hexagonal intermetallic YRh₅ [P6/mmm, hexagonal] was studied in ML-PBEsol, where its intrinsic resistivity at 300 K equals 31.0 micro-ohm cm.
Within ML-r2SCAN, orthorhombic titanium molybdenum nitride (TiMoN₂) [Pmm2, orthorhombic] is found to have an intrinsic resistivity at 300 K of 21.8 micro-ohm cm.
hexagonal hafnium gallium carbide (Hf₄GaC₂) [P6₃/mmc, hexagonal] was studied in ML-r2SCAN, where its intrinsic resistivity at 300 K equals 27.7 micro-ohm cm.
Within ML-r2SCAN, monoclinic intermetallic Zn₂₅Ir₃Pt₂Rh₁₀ [C2/m, monoclinic] is found to have an intrinsic resistivity at 300 K of 16.4 micro-ohm cm.
monoclinic intermetallic Ni₂RuZn [Pm, monoclinic] was studied in ML-r2SCAN, where its intrinsic resistivity at 300 K equals 18.8 micro-ohm cm.
Within ML-r2SCAN, La2SnGeIr2Ru2 [P4mm] is found to have an intrinsic resistivity at 300 K of 30.4 micro-ohm cm.
monoclinic barium scandium telluride (BaSc₃Te₆) [C2/m, monoclinic] was studied in ML-r2SCAN, where its intrinsic resistivity at 300 K equals 67 micro-ohm cm.
tetragonal nickel tin silicide (Ni₅SnSi) [P4/mmm, tetragonal] was studied in ML-r2SCAN, where its intrinsic resistivity at 300 K equals 15.0 micro-ohm cm.